{"compound": "Pb2CuNpS5", "space_group": "Cmc2_1", "method": "ML-r2SCAN", "predicted band gap [eV]": 0.17}
{"compound": "CdAl4As4S", "space_group": "I-4", "system": "Cu on Al's site", "method": "ML-r²SCAN+rVV10 with HSE06 band edges", "remark": "further charges may be stable", "transition level above valence band (0/-1) [eV]": 0.72}